Approximate values from a learned model for real and hypothetical materials (not first-principles results):

amorphous indium gallium tungsten zinc oxide (In0.4Ga0.22W0.21Zn0.17O1.73)
functional: ML-r2SCAN+rVV10
remark: a learned potential made the glass
mass density: 6.40 g/cm3

Pnma Co2Si(100) on C2/c MgGeO3(110)
functional: ML-r2SCAN+rVV10 with HSE06 band edges
remark: this method failed a lab check
E_c − E_F at the interface: 0.66 eV